Values estimated by a neural network for real and hypothetical materials (not simulated directly):

According to ML-DFT (r2SCAN), Sc8In2Bi2Ir9O3 [Cmcm, no. 63] has a predicted band gap of 0.00 eV.
At the ML-r²SCAN+rVV10 level, monolayer PtSe2 supported on VN (100) shows a unrelaxed work of separation of 0.81 J/m².
According to ML-r²SCAN+rVV10, GaSiAu2Se4 [Cmcm, no. 63] has a formation energy of -0.24 eV/atom.
According to ML-DFT (r2SCAN), Ti13Zn12Fe2Mo2Pd12 [P-4m2, no. 115] has a bulk modulus of 154 GPa.